crystal, theory, remark, unrelaxed interfacial separation energy per unit area [J m⁻²]
"Tc3Ni/HfO2 interface, with 4.5 O/nm² at the interface", ML-DFT-r2SCAN, a learned potential made the glass, 2.68
crystalline HfTiC2/ZrO2 interface, ML-DFT-r2SCAN, a learned potential made the glass, 2.05
"Mo3Ag/HfO2 interface, with 2 O/nm² at the interface", ML-DFT-r2SCAN, a learned potential made the glass, 2.26
largely disordered Zr3W on amorphous HfSiO4, ML-DFT-r2SCAN, a learned potential made the glass, 3.18